At the ML-r²SCAN+rVV10 level, Hg2AsBr (No. 51) shows an electron density of states mass of 0.162 m_e.

According to ML-DFT (r2SCAN), Pu2H2SeS (Pnnm) has an electron density of states mass of 2.12 m_e.

According to ML-r²SCAN+rVV10, PuCuLi2Cl8 (No. 2) has an electron density of states mass of 8.2 m_e.

At the ML-r²SCAN+rVV10 level, CoMgS2 (No. 31) shows an electron density of states mass of 6.0 m_e.

According to ML-r²SCAN+rVV10, Rb2LiAlP2 (C2/m) has an electron density of states mass of 0.73 m_e.

At the ML-r²SCAN+rVV10 level, Os7NpLi7K7Cl45 (No. 149) shows an electron density of states mass of 12.2 m_e.

According to ML-r²SCAN+rVV10, ScInSe2I2 (C2221) has an electron density of states mass of 2.23 m_e.

According to ML-r²SCAN+rVV10, RuAgF7 (No. 14) has an electron density of states mass of 8.1 m_e.

According to ML-r²SCAN+U+rVV10, PuK2Br6 (No. 12) has an electron density of states mass of 9.8 m_e.

At the ML-DFT (r2SCAN) level, Mo4Zr3Lu6TmNa5O31 (No. 88) shows an electron density of states mass of 5.2 m_e.

According to ML-r²SCAN+rVV10, Nb2PCl10OF3 (No. 14) has an electron density of states mass of 12.1 m_e.

At the ML-r²SCAN+U level, InMnYO5 (No. 12) shows an electron density of states mass of 4.6 m_e.